Compound & Theory & Remark & W_sep (unrelaxed) [J m-2] \\
\hline
largely disordered PdCa in contact with a-Al2O3 & ML-r2SCAN & a learned potential made the glass & 3.10 \\
HfSi in contact with a-Al2O3 & ML-r2SCAN & a learned potential made the glass & 1.97 \\
Tl3Lu in contact with a-SiO2 & ML-r2SCAN & a learned potential made the glass & 0.38 \\
crystalline Os3Ru in contact with a-Al2O3, with 4.5 interfacial O atoms per nm² & ML-r2SCAN & a learned potential made the glass & 1.42 \\
TlBa in contact with a-Al2O3 & ML-r2SCAN & a learned potential made the glass & 1.72 \\
PdAg in contact with a-ZrO2 & ML-r2SCAN & a learned potential made the glass & 0.74 \\
Hf3Al in contact with a-SiO2 & ML-r2SCAN & a learned potential made the glass & 2.62 \\
AuCo in contact with a-HfO2 & ML-r2SCAN & a learned potential made the glass & 0.78 \\
Ca3Ni in contact with a-HfO2 & ML-r2SCAN & a learned potential made the glass & 2.71 \\
crystalline Mo3TaN4 in contact with a-Al2O3, with 2 interfacial O atoms per nm² & ML-r2SCAN & a learned potential made the glass & 2.77 \\
crystalline Mo3ZrC4 in contact with a-Al2O3, with 4.5 interfacial O atoms per nm² & ML-r2SCAN & a learned potential made the glass & 2.36 \\
largely disordered LaW in contact with a-Al2O3, with 7 interfacial O atoms per nm² & ML-r2SCAN & a learned potential made the glass & 2.69 \\